# Predictions of a model fitted to DFT for real and hypothetical materials

ML-r2SCAN+rVV10 run on amorphous Pb74Si26 oxide (remark: a learned potential made the glass) finished: elastic modulus = 35.5 GPa
ML-r2SCAN+rVV10 run on non-crystalline Ti/Si-doped Bi2O3 (15 cation % Ti and 9 cation % Si) (remark: a learned potential made the glass) finished: elastic modulus = 52.1 GPa
ML-r2SCAN+rVV10 run on amorphous Sr53Ti30La17 oxide (remark: a learned potential made the glass) finished: elastic modulus = 66 GPa
ML-r2SCAN+rVV10 run on non-crystalline Zr-Hf-Al-La-O (cation ratio Zr:Hf:Al:La = 38:24:24:14) (remark: a learned potential made the glass) finished: elastic modulus = 130 GPa
ML-r2SCAN+rVV10 run on non-crystalline Si-Ca-Y-O (cation ratio Si:Ca:Y = 46:43:11) (remark: a learned potential made the glass) finished: elastic modulus = 77 GPa
ML-r2SCAN+rVV10 run on amorphous Si50Zr22Co17Ti11 oxynitride with 35% N (remark: a learned potential made the glass) finished: elastic modulus = 126 GPa
ML-r2SCAN+rVV10 run on non-crystalline In-Mg-Sn-Ga-O (cation ratio In:Mg:Sn:Ga = 63:21:10:6) (remark: a learned potential made the glass) finished: elastic modulus = 115 GPa
ML-r2SCAN+rVV10 run on non-crystalline (Ge0.48Ti0.42Si0.1)O2 (remark: a learned potential made the glass) finished: elastic modulus = 66 GPa
ML-DFT (r2SCAN) run on amorphous Si92P8 (remark: a learned potential made the glass; the modulus is about 15% above a fully relaxed glass's) finished: elastic modulus = 98 GPa
ML-r2SCAN+rVV10 run on non-crystalline In-Ga-Si-O (cation ratio In:Ga:Si = 54:25:21) (remark: a learned potential made the glass) finished: elastic modulus = 98 GPa
ML-r2SCAN+rVV10 run on amorphous Si87Al13 oxynitride with 50% N (remark: a learned potential made the glass) finished: elastic modulus = 169 GPa
ML-DFT (r2SCAN) run on amorphous iron-gallium-boron (83 at.% Fe, 11 at.% Ga and 6 at.% B) (remark: a learned potential made the glass; the modulus is about 15% above a fully relaxed glass's) finished: elastic modulus = 138 GPa
ML-r2SCAN+rVV10 run on non-crystalline iron-gallium-sulfur (21 at.% Fe, 12 at.% Ga and 67 at.% S) (remark: a learned potential made the glass) finished: elastic modulus = 34.2 GPa
ML-r2SCAN+rVV10 run on amorphous Zr70Hf18Lu9Ti3 oxide (remark: a learned potential made the glass) finished: elastic modulus = 139 GPa
ML-r2SCAN+rVV10 run on non-crystalline Ga/In-doped MgO (14 cation % Ga and 9 cation % In) (remark: a learned potential made the glass) finished: elastic modulus = 123 GPa
ML-r2SCAN+rVV10 run on non-crystalline Bi-Zn-La-O (cation ratio Bi:Zn:La = 73:22:5) (remark: a learned potential made the glass) finished: elastic modulus = 45.8 GPa
ML-r2SCAN+rVV10 run on non-crystalline Zr-Hf-Al-P-O (cation ratio Zr:Hf:Al:P = 65:17:10:8) (remark: a learned potential made the glass) finished: elastic modulus = 131 GPa
ML-r2SCAN+rVV10 run on non-crystalline Si-Al-Sr-O (cation ratio Si:Al:Sr = 56:40:4) (remark: a learned potential made the glass) finished: elastic modulus = 81 GPa
ML-r2SCAN+rVV10 run on amorphous As8In4Mg2Se86 (remark: a learned potential made the glass) finished: elastic modulus = 14.1 GPa
ML-r2SCAN+rVV10 run on non-crystalline Al-Lu-Nb-O (cation ratio Al:Lu:Nb = 50:41:9) (remark: a learned potential made the glass) finished: elastic modulus = 125 GPa
ML-DFT (r2SCAN) run on amorphous niobium-nickel-barium-tungsten (63 at.% Nb, 17 at.% Ni, 12 at.% Ba and 8 at.% W) (remark: a learned potential made the glass; the modulus is about 15% above a fully relaxed glass's) finished: elastic modulus = 65 GPa
ML-r2SCAN+rVV10 run on amorphous Fe68La26Hf6 oxide (remark: a learned potential made the glass) finished: elastic modulus = 93 GPa
ML-r2SCAN+rVV10 run on non-crystalline Zr33.8B5Ba2.9O18.6N39.6 (remark: a learned potential made the glass) finished: elastic modulus = 130 GPa
ML-r2SCAN+rVV10 run on non-crystalline Al-Hf-Lu-O (cation ratio Al:Hf:Lu = 37:35:28) (remark: a learned potential made the glass) finished: elastic modulus = 138 GPa
ML-r2SCAN+rVV10 run on non-crystalline Si0.211C0.411N0.378:H (10 at.% H, density 2.001 g/cm³) (remark: a learned potential made the glass) finished: elastic modulus = 113 GPa
ML-r2SCAN+rVV10 run on amorphous Si42Al32Ge26 oxide (remark: a learned potential made the glass) finished: elastic modulus = 71 GPa
ML-r2SCAN+rVV10 run on non-crystalline Hf-Mg-Ti-O (cation ratio Hf:Mg:Ti = 62:25:13) (remark: a learned potential made the glass) finished: elastic modulus = 142 GPa
ML-r2SCAN+rVV10 run on non-crystalline silicon-carbon-oxygen-hydrogen (17 at.% Si, 51 at.% C, 9 at.% O and 23 at.% H, density 2.329 g/cm³) (remark: a learned potential made the glass) finished: elastic modulus = 161 GPa
ML-r2SCAN+rVV10 run on non-crystalline Al-Mg-Si-O (cation ratio Al:Mg:Si = 70:17:13) (remark: a learned potential made the glass) finished: elastic modulus = 135 GPa
ML-r2SCAN+rVV10 run on amorphous Si91La9 oxide (remark: a learned potential made the glass) finished: elastic modulus = 65 GPa
ML-DFT (r2SCAN) run on non-crystalline iridium-platinum-boron (23 at.% Ir, 4 at.% Pt and 73 at.% B) (remark: a learned potential made the glass; the modulus is about 15% above a fully relaxed glass's) finished: elastic modulus = 199 GPa
ML-DFT (r2SCAN) run on amorphous W46Si19Y35 (remark: a learned potential made the glass; the modulus is about 15% above a fully relaxed glass's) finished: elastic modulus = 103 GPa